La2AgPd5S8 (I4/mmm) by ML-PBEsol+SOC => room-temperature resistivity 99 uOhm cm
MgBeSn2P4 (I-4), carriers: holes by ML-HSE06 with spin-orbit coupling where it matters, averaged at 300 K, over all directions => avg. m_h* at the HSE06 level 0.5 m_0
KHfNbP₂O₁₀ (P1̄, no. 2) by ML-r2SCAN meta-GGA => electron band mass 4 m_0
LiBS₂ (I4̄2d, no. 122) by ML-HSE06 hybrid DFT (remark: without LO-TO splitting) => highest Γ-point phonon frequency 696 1/cm
PbTa(PO₄)₂ (C2/m, no. 12) by ML-HSE06 hybrid DFT => optical dielectric constant 3.3
Ag5Sn (R32) by ML-r2SCAN meta-GGA => room-temperature resistivity 9 uOhm cm
CaHfO₃/La₀.₅Y₀.₅ScO₃ interface, strained to LaSc₀.₅In₀.₅O₃ (001) by an ML model of a dielectric-dependent hybrid+SOC (remark: this method failed a lab check) => conduction band offset of La₀.₅Y₀.₅ScO₃ with respect to CaHfO₃ 0.1 eV
RuRh2Hf (R-3m) by ML-r2SCAN meta-GGA => formation enthalpy -0.5 eV per atom
amorphous Ba61Pb39 oxide by ML-r²SCAN with HSE06's shift (remark: a learned potential made the glass; this method failed a lab check) => estimated Tauc gap 2.6 eV
Ra2AlSbS5 (Pnma), (011) surface by ML-r²SCAN+rVV10 => surface energy σ 0.4 J m-2
Cs₂PuBr₂Cl₄ (C2/m, no. 12) by ML-r²SCAN+U => formation enthalpy -2.1 eV per atom
Li₃CuIn₄S₈ (P4̄, no. 81) by ML-r2SCAN meta-GGA => estimated E_gap 1.4 eV